Please note that all values here are machine-learned estimates of the indicated method's results, not actual calculations or measurements. Some random noise has been added.

If ML-estimated HSE06 is used for the (Fe_{i}–W_{i}) defect complex in c-boron nitride, the resulting binding energy (positive if they attract) (between neutral defects) is about 2.11 eV.
The ML-estimated r²SCAN work of separation (relaxed separated slabs minus the joined interface, per unit area, with the impurity on its preferred side) for an overlayer of Nb(110) on ZrO2(101) (tetragonal zirconia structure) with 2.9 atoms/nm² of N at the buried interface (remark: not checked against measurements) is about 1.5 J m⁻².
If ML-estimated HSE06 is used for a hafnium–phosphorus defect pair (Hf$_\text{Ge}$–P$_\text{Ge}$) in Ge, the resulting E$_{b}$ for neutral defects (energy cost of separating the pair) is 1.3 eV.
For Sn(100)/YB6(111) (calcium hexaboride type) with 0.42 ML of S between film and substrate (remark: this method has passed no lab check, and failed one on pairs that react), the ML-estimated r2SCAN+rVV10 separation energy per unit area (after relaxation, impurity kept on the side that minimizes the energy) is about 0.2 J m⁻².
Applied to diamond-cubic Ge (Fd-3m, #227) containing interstitial Ni attached to the vacancy-dopant cluster GaV (remark: all defects neutral), ML-estimated HSE06 gives the binding energy of the added interstitial as about 3.2 eV.
Modelling the Rh(111)/SiO2(101) (α-cristobalite structure) boundary decorated with H at an areal density of 12.2 nm^-2 (remark: not checked against measurements) with ML-estimated r²SCAN, one finds that the relaxed interfacial work of separation is about 0.17 J m⁻².
For the CuPd(110)-on-Sr-terminated SrVO3(001) (cubic perovskite type) interface carrying 5.5e14 atoms/cm² of S (remark: not checked against measurements), we find the ML-estimated r²SCAN relaxed separation work (lower of the values for leaving the impurity on the film or on the substrate) to be about 1.0 J m⁻².
Within the ML-estimated HSE06 approximation, the attachment energy (one extra neutral interstitial joining a neutral cluster, positive if bound) for O at an interstitial site trapped by a vacancy with four C on neighbouring lattice sites in diamond cubic Si (No. 227) takes the value 0.05 eV.
The short answer is that the ML-estimated r²SCAN best-site segregation energy for an extra Ti atom between lattice sites at an interface site in the Nb3Pt (relaxed from COD 1538015)/Si(110) stack (remark: an idealized interface) is -1.6 eV.
What does ML-estimated r²SCAN give for the segregation energy (minimum dopant energy over interface sites minus its energy within the semiconductor) of a-ScTaO4 on Si(100) with P at a site normally held by Si at the interface (remark: an idealized interface; a learned potential made the glass)? -1.0 eV.
ML-estimated HSE06 pair binding energy for neutral defects (positive means attraction) for a complex of a vanadium-for-silicon substitution and a platinum interstitial defect in zinc-blende Si0.5Ge0.5 (ordered alloy): 1.9 eV.
For the segregation energy (negative when the best interface site is more stable than a site inside the semiconductor) for the Eu/SiGe(100) heterointerface hosting an extra N atom between lattice sites (remark: an idealized interface), the ML-estimated r²SCAN value is -3.7 eV.
Property: segregation energy (energy change on moving the dopant from inside the semiconductor to its most stable interface site); system: the C_i defect at the interface of PtGe2 (CaCl2 type) on Si(110) (remark: an idealized interface); ML-estimated r²SCAN value: -1.9 eV.
Checked the ML-estimated HSE06 association energy (energy released on pairing) for neutral defects for Sc_Zn–V_Zn in zinc-blende ZnTe and got 1.9 eV.
Q: What is the ML-estimated HSE06 neutral-interstitial binding energy for a cluster of one Se substituted next to a vacancy in germanium (Ge) after capturing the Na_i defect? A: about 2.0 eV.
